Approximate values: calculated results with some random noise added.

Next is antimony interstitial migration in hexagonal lanthanum(III) oxide (q = -1), where approximate r2SCAN puts the barrier to migration along the (0 0 1) plane at about 0.39 eV.
Approximate HSE06 puts the E_bind for Fermi energy at the conduction band edge (energy cost of separating the pair) for Ca on La's site next to Si on Al's site in rhombohedral LaAlO3 (R-3c) at about 0.03 eV.
For a system consisting of a Σ5(310) Cu grain boundary with S at interstitial site 1 and O at the loose substitutional site, the approximate r²SCAN (Ansatz, relaxing) GB segregation energy E_seg per defect is -0.98 eV.
The three-dimensional migration energy that approximate r2SCAN assigns to O migration by the vacancy mechanism in TaC (Fm-3m, rock-salt, on C's site, paired with a vacancy of C) is about 3.14 eV.
For the conduction band offset (Ge relative to Si) for the junction formed by a layer of Ge on (110)-oriented Si, the approximate r2SCAN value is about 0.1 eV.
The approximate r2SCAN monovacancy formation energy for the tin–vacancy pair moving on the tantalum sublattice in bcc tantalum metal is 3.43 eV.
The approximate r2SCAN data give the rigid work of separation for a-Al2O3 covered by largely disordered BaIr, interfacial oxygen 2 nm⁻² (remark: a learned potential made the glass) as 3.2 J/m^2.
